At the ML model of a learned potential level, amorphous Si71Ti29 oxide shows a mass density (ρ) of 2.52 g/cm3.
According to ML-r2SCAN+rVV10, amorphous Zr45Bi28Ti27 oxide (remark: a learned potential made the glass) has a formation energy E<sub>f</sub> of -2.99 eV/atom.
At the ML-r²SCAN level, a (110)-oriented Ba<sub>21</sub>Al<sub>6</sub>Se<sub>26</sub> surface (space group Immm) shows a surface energy γ of 0.44 J m-2.
At the ML-r2SCAN with HSE06's shift level, amorphous Ga<sub>40</sub>Se<sub>50</sub>Sn<sub>10</sub> (remark: a learned potential made the glass; this method failed a lab check) shows a predicted optical band gap (Tauc) of 1.29 eV.
According to ML-r2SCAN+rVV10 with HSE06 band edges, a platinum(111) coating on zirconium silicate (101) has an E<sub>c</sub> − E<sub>F</sub> at the interface of 4.09 eV.
According to ML-r²SCAN, amorphous Si91Al9 oxynitride with 19% N (remark: a learned potential made the glass) has an energy of formation of -2.49 eV/atom.
According to ML-HSE, Na<sub>6</sub>Cd<sub>3</sub>Si<sub>3</sub>Se<sub>8</sub>S<sub>4</sub> (space group Imma) has a modulus of rigidity of 12.2 GPa.
According to ML-r2SCAN+rVV10, amorphous Se<sub>57</sub>Ge<sub>32</sub>Te<sub>11</sub> (remark: a learned potential made the glass) has an E of 16.6 GPa.
According to ML-r2SCAN+rVV10, amorphous Si53Ca28Al11B8 oxynitride with 28% N (remark: a learned potential made the glass) has an E of 95 GPa.
According to ML-r²SCAN, a (20-1)-oriented AlAsON<sub>2</sub> surface (space group C2/c) has an ionization potential of 6.55 eV.
At the ML-r2SCAN, quasi-harmonic to first order level, hexagonal Nd(OH)<sub>3</sub> shows a r2SCAN-calculated average linear thermal expansivity at T = 300 K of 17.0 10⁻⁶/K.
At the ML-r²SCAN level, amorphous SiO<sub>2</sub>/HfO<sub>2</sub> with a mixed-oxide dipole layer (75% Y, 25% Tc) (remark: a learned potential made the glass; this method failed a lab check; the HfO2 is largely crystalline) shows a ΔVt of -0.362 V.
According to ML-r²SCAN, the PdZr–a-ZrO<sub>2</sub> interface (remark: a learned potential made the glass) has a rigid work of separation of 3.51 J m-2.
At the ML-HSE level, N replacing O in NiBaO2 (space group Cmcm) (remark: further charges may be stable) shows a (0/−1) CTL above the VBM of 1.38 eV.
According to ML-HSE06 + SOC, InP<sub>0.5</sub>As<sub>0.5</sub>/Al<sub>0.3125</sub>In<sub>0.6875</sub>As, coherently strained to (001)-oriented In<sub>0.375</sub>Al<sub>0.625</sub>As (remark: this method failed a lab check) has an electron barrier from InAs<sub>0.5</sub>P<sub>0.5</sub> into In<sub>0.6875</sub>Al<sub>0.3125</sub>As of 0.21 eV.
According to ML-r2SCAN+rVV10, Cs<sub>2</sub>RuBr<sub>2</sub>F<sub>4</sub> (space group I4/mmm) has a conduction-band effective mass of 34 m0.
According to ML-r2SCAN+rVV10 with HSE06 band edges, praseodymium niobate (22-1) with a SrMg<sub>2</sub>Sb<sub>2</sub>(0001) overlayer (remark: 4f levels left out) has a hole barrier from SrMg<sub>2</sub>Sb<sub>2</sub> into PrNbO<sub>4</sub> of 4.03 eV.
According to ML-r²SCAN, Zn3Be4O7 (space group Pm) has a bulk modulus K of 189 GPa.
According to ML-r2SCAN+rVV10, platinum manganese (101) on a magnesium orthosilicate (100) substrate (remark: this method failed a lab check) has a work of separation W<sub>sep</sub> of 1.10 J m-2.
At the ML-GGA-PBEsol level, a (110)-oriented Ir<sub>6</sub>TiZnGa<sub>4</sub> surface (space group P4mm) shows an E<sub>vac</sub> − E<sub>F</sub> of 5.01 eV.
According to ML-r2SCAN+rVV10 with HSE06 band edges, a H vacancy defect (VH) in C<sub>32</sub>H<sub>28</sub>F<sub>6</sub>Zr<sub>8</sub>O<sub>4</sub>Zn (space group P-1) (remark: further charges may be stable) has a (0/−1) CTL above the VBM of 2.69 eV.
According to an ML model of the study of a defect (r2SCAN, against HSE06's band edges), interstitial Mg in Cd2OSe (space group I-42d) (remark: further charges may be stable) has a formation energy of the defect with the Fermi level at mid-gap, under growth conditions that favour it of -0.05 eV.
At the ML-HSE06 + SOC level, Ga<sub>0.875</sub>In<sub>0.125</sub>Sb/InP<sub>0.375</sub>As<sub>0.625</sub>, coherently strained to (001)-oriented InP (remark: this method failed a lab check) shows an electron barrier from In<sub>0.125</sub>Ga<sub>0.875</sub>Sb into InAs<sub>0.625</sub>P<sub>0.375</sub> of -0.75 eV.
According to ML-r²SCAN, Zn<sub>2</sub>MoTc<sub>2</sub>N<sub>6</sub> (space group Cm) has a bulk modulus K of 221 GPa.
At the ML-r²SCAN level, Ca4Mg4Ni3H22 (space group P-43m) shows a static dielectric constant ε<sub>0</sub> of 15.6.
According to ML-r²SCAN, Ga<sub>3</sub>Sn<sub>2</sub>F<sub>17</sub> (space group C2/c) has a bulk modulus K of 44.4 GPa.
According to ML-r2SCAN with HSE06 band edges, a F-on-O substitution (FO) in MgZn<sub>2</sub>TeW<sub>2</sub>O<sub>12</sub> (space group P2/c) (remark: further charges may be stable) has a (+1/0) CTL above the VBM of 3.53 eV.
According to ML-r²SCAN, Sc and Zr on each other's sites in Sc5ZrN4 (space group F222) (charge: 0) has a defect formation energy E<sub>form</sub> of a closely spaced antisite pair of -0.19 eV.
According to ML-HSE, F on Se's site in VHTeSe (space group R3m) (remark: further charges may be stable) has a (0/−1) CTL above the VBM of 1.20 eV.
According to ML-r2SCAN+rVV10, zirconium ditelluride/monolayer platinum ditelluride has an unrelaxed W<sub>sep</sub> of 0.26 J m-2.
At the ML-r²SCAN level, LiTbSe<sub>2</sub> (space group R-3m) shows a static dielectric constant ε<sub>0</sub> of 19.9.
At the ML-r²SCAN level, the chromium–a-HfSiO<sub>4</sub> interface, with 4.5 interfacial O atoms per nm² (remark: a learned potential made the glass; this method failed a lab check) shows an effective work function of 4.61 eV.